{"compound": "monoclinic LaNbO4 (22-1)/hexagonal BN (0001) heterojunction", "method": "ML-r2SCAN+rVV10 with HSE06 band edges", "valence offset (film less substrate) [eV]": -1.18}
{"compound": "cubic SrF2 (110)/monoclinic B4C (010) heterojunction", "method": "ML-r2SCAN+rVV10 with HSE06 band edges", "valence offset (film less substrate) [eV]": -4.87}
{"compound": "Pm-3m MgAg(100) on Pnma Ni2Si(001)", "method": "ML-r2SCAN+rVV10", "remark": "this method failed a lab check", "work of separation [J/m²]": 2.76}
{"compound": "Rh (111)/VB (111) interface", "method": "ML-r2SCAN+rVV10", "remark": "this method failed a lab check", "work of separation [J/m²]": 5.27}
{"compound": "Bi3Mn2SrTe6", "space_group": "P6_3mc", "method": "ML-DFT (r2SCAN)", "bulk modulus [GPa]": 36.9}
{"compound": "ScCu on Si(001)", "method": "ML-r2SCAN with HSE06 band edges", "remark": "this method failed a lab check", "electron barrier [eV]": 0.08}
{"compound": "CdZn(CN2)2", "space_group": "I-42d", "method": "ML-hybrid DFT (HSE06)", "estimated band gap [eV]": 4.19}
{"compound": "pseudolyonsite (V2Cu3O8)", "system": "Cu and V on each other's sites, charge: 0", "method": "ML-DFT (r2SCAN)", "energy to exchange two nearby atoms [eV]": 2.86}
{"compound": "K2Cd(SeTeN)4·2H2O", "space_group": "C2/c", "method": "ML-r2SCAN+rVV10", "shear modulus [GPa]": 9.6}
{"compound": "Fe2Ta2O7", "space_group": "C2/m", "method": "ML-PBEsol+U", "static permittivity": 14.4}
{"compound": "NiMo3P6", "space_group": "R-3", "system": "(10-14) surface", "method": "ML-DFT (r2SCAN)", "work function [eV]": 5.00}
{"compound": "Zr3K2Te4", "space_group": "R3m", "method": "ML-DFT (r2SCAN)", "energy of formation [eV/atom]": -1.00}
{"compound": "BiRhGd(11-21) surface", "space_group": "P-62m", "method": "ML-RPBE", "adsorption energy of H by RPBE [eV]": -0.43}
{"compound": "Cu2YLaO6", "space_group": "C2/m", "method": "ML-r2SCAN+U", "estimated band gap [eV]": 0.90}
{"compound": "InV5TaN3", "space_group": "P4mm", "system": "neutral vacancy on the In sublattice, indium-rich environment", "method": "ML-DFT (r2SCAN)", "defect formation energy [eV]": 1.42}
{"compound": "Nd3YN4O16", "space_group": "Pcca", "method": "ML-r2SCAN+rVV10", "hole mass [m_e]": 7.0}
{"compound": "C10H16ClNO", "space_group": "P2_1", "method": "ML-r2SCAN+rVV10", "hole mass [m_e]": 9.8}
{"compound": "CH5PO3N2", "space_group": "P-1", "method": "ML-r2SCAN+rVV10", "mean electron mass [m_e]": 3.8}
{"compound": "Cr(110) on MoB(112) (α-MoB structure)", "method": "ML-r2SCAN+rVV10", "remark": "this method failed a lab check", "work of separation [J/m²]": 4.48}
{"compound": "Pm-3m YPt3(100) on P-3m1 CaMg2As2(0001)", "method": "ML-r2SCAN+rVV10 with HSE06 band edges", "remark": "this method failed a lab check", "electron barrier [eV]": 0.99}
{"compound": "Pm-3m KMgF3(110) on F-43m ZnS(110)", "method": "ML-r2SCAN+rVV10", "remark": "this method failed a lab check", "work of separation [J/m²]": 0.82}
{"compound": "In0.0625Ga0.9375As/GaP on In0.25Al0.75As(001)", "method": "ML-HSE06 + spin-orbit coupling", "remark": "this method failed a lab check", "electron barrier from the first layer into the second [eV]": 0.14}
{"compound": "amorphous Sb26Ge25S21Se28", "method": "ML-DFT (r2SCAN)", "remark": "a learned potential made the glass", "static dielectric constant": 19.9}
{"compound": "β-Al0.5In0.25Ga1.25O3/β-(Al0.625Ga0.375)2O3 heterostructure, strained to β-Al0.75Ga1.25O3 (−201)", "method": "an ML model of a dielectric-dependent hybrid + spin-orbit coupling", "remark": "this method failed a lab check", "hole barrier from the first layer into the second [eV]": 0.52}